Machine-learning estimates for real and hypothetical materials (not calculations).

tetragonal Cu2InBSe4 (No. 82), bismuth-on-indium substitution (Bi_In) by ML-r2SCAN with HSE06 band edges (remark: further charges may be stable) => acceptor level (1−/0) above E_v 1.43 eV